Throughout this document, values are a machine-learned model's estimates of what the named functional would produce, not calculations or measurements. Some random noise has been added.

The short answer is that the estimated HSE06 defect-defect binding energy for Cr occupying one Si site and a single Cu interstitial side by side in zircon, ZrSiO4 (remark: all defects neutral) is about 4.4 eV.
Our estimated HSE06 estimate of the neutral-pair binding energy (positive when the pair is more stable than its separate neutral parts) for F on a host lattice site adjacent to Ni occupying one Ge site in germanium is about 1.2 eV.
With the estimated r2SCAN+rVV10 functional, the work of adhesion (energy per area to part the interface into relaxed surfaces, leaving the impurity where the energy is lower) for Au(111) on Ti-ended 211 MAX-type Ti2SC(0001) with N at 0.44 monolayer coverage trapped beneath the film (remark: this method has passed no lab check, and failed one on pairs that react) works out to about 1.4 J/m2.
Estimated interstitial trapping energy (energy before capture minus energy after, neutral charge states throughout) for a single Ag interstitial held at the Al2V cluster in Ge (Fd-3m) (estimated HSE06): about 3.1 eV.
The estimated r2SCAN+rVV10 prediction for the work of separation after relaxation of the Pb(001)/TaN-ended TaN(11-21) (ε-TaN structure) junction incorporating 1 ML of Cl (remark: this method has passed no lab check, and failed one on pairs that react) is 0.61 J/m².
In the estimated HSE06 description of the Mo_i defect as a nearest neighbour of Sb at a site normally held by Si in silicon (remark: all defects neutral), the pair binding energy is 0.19 eV.
In estimated HSE06, the neutral-pair binding energy (positive when the pair is more stable than its separate neutral parts) associated with a defect pair in SiGe, ordered as zinc blende (the real alloy is random) with one Be atom in place of a host Ge atom next to the Ni_i defect is 1.4 eV.
Evaluating the defect binding energy (pair and separate parts all uncharged, positive means bound) for Zr on the Si sublattice and Li substituting for Ge on neighbouring sites in SiGe (F-43m) with estimated HSE06 gives 3.05 eV.
The short answer is that the estimated r2SCAN solute segregation energy (energy with the dopant at its preferred interface site less that with it in the semiconductor) for the Y5Ge3 (Mn5Si3 type)/Si(001) heterointerface hosting an interstitial Al atom (remark: an idealized interface) is about -2.3 eV.
In the case of interstitial Na as a nearest neighbour of the Co_i defect in SiGe, the binding energy (separated minus paired, all defects neutral) from estimated HSE06 is 1.0 eV.
The estimated r2SCAN value of the dopant segregation energy for Zr at an interstitial site where amorphous La2O3 meets Si(001) (remark: an idealized interface; a learned potential made the glass) is -0.4 eV.
In the estimated r2SCAN description of C at a site normally held by Si at the plane of contact between Lu and Si(111) (remark: an idealized interface), the segregation energy (negative when the best interface site is more stable than a site inside the semiconductor) is -0.3 eV.
Note on substitutional Se on the Si site at the boundary between SiGe(110) and a film of TiSi (remark: an idealized interface): energy of segregation (dopant at the optimal interface site minus dopant in the semiconductor) with estimated r2SCAN is about -2.92 eV.
For one S atom in place of a host Si atom at the plane of contact between Sr and Si(111) (remark: an idealized interface), the interface segregation energy (lowest-energy interface site minus semiconductor bulk site) at the estimated r2SCAN level of theory is about -1.8 eV.
